A fitted model's guesses for real and hypothetical materials

Calculations on the a-Y0.5Ga0.5O0.91N0.39/MoTe2 monolayer heterojunction with ML-r²SCAN with hybrid band edges (remark: a learned potential made the glass; this method failed a lab check) yield a conduction-band offset ΔE_c (barrier for electrons) of 1.57 eV. With ML-r²SCAN with hybrid band edges, we obtain for the a-Lu0.7Si0.3O1.65/4H-SiC heterojunction (remark: a learned potential made the glass; this method failed a lab check) a conduction-band offset ΔE_c (barrier for electrons) of 1.02 eV. Calculations on the a-Pb0.9Zr0.1O2/MoSe2 monolayer heterojunction with ML-r²SCAN with hybrid band edges (remark: a learned potential made the glass; this method failed a lab check) yield a conduction-band offset ΔE_c (barrier for electrons) of 0.63 eV. Calculations on the a-Be0.9Zr0.1O1.1/GaN heterojunction with ML-r²SCAN with hybrid band edges (remark: a learned potential made the glass; this method failed a lab check) yield a conduction-band offset ΔE_c (barrier for electrons) of 2.69 eV. Calculations on the a-Ge0.9La0.1O1.95/GaN heterojunction with ML-r²SCAN with hybrid band edges (remark: a learned potential made the glass; this method failed a lab check) yield a conduction-band offset ΔE_c (barrier for electrons) of 1.04 eV. Calculations on the a-Ba2Sc2O5/GaN heterojunction with ML-r²SCAN with hybrid band edges (remark: a learned potential made the glass; this method failed a lab check) yield a conduction-band offset ΔE_c (barrier for electrons) of 1.55 eV. With ML-r²SCAN with hybrid band edges, we obtain for the a-Ho0.8Ta0.2O1.7/4H-SiC heterojunction (remark: a learned potential made the glass; this method failed a lab check; 4f levels left out) a conduction-band offset ΔE_c (barrier for electrons) of 0.20 eV. Calculations on amorphous Tb2O3 on monolayer MoSe2 with ML-r²SCAN with hybrid band edges (remark: a learned potential made the glass; this method failed a lab check; 4f levels left out) yield a conduction-band offset ΔE_c (barrier for electrons) of 2.83 eV. With ML-r²SCAN with hybrid band edges, we obtain for the a-Ga2O3/Ga2AsP heterojunction (remark: a learned potential made the glass; this method failed a lab check) a conduction-band offset ΔE_c (barrier for electrons) of -0.51 eV. With ML-r²SCAN with hybrid band edges, we obtain for the a-Pr0.6Ti0.4O1.7/4H-SiC heterojunction (remark: a learned potential made the glass; this method failed a lab check; 4f levels left out) a conduction-band offset ΔE_c (barrier for electrons) of 0.05 eV. With ML-r²SCAN with hybrid band edges, we obtain for the a-Sr0.6Lu0.4O1.03N0.11/WSe2 monolayer heterojunction (remark: a learned potential made the glass; this method failed a lab check) a conduction-band offset ΔE_c (barrier for electrons) of 2.34 eV. Calculations on the a-P0.9Y0.1O2.4/MoS2 monolayer heterojunction with ML-r²SCAN with hybrid band edges (remark: a learned potential made the glass; this method failed a lab check) yield a conduction-band offset ΔE_c (barrier for electrons) of 2.98 eV.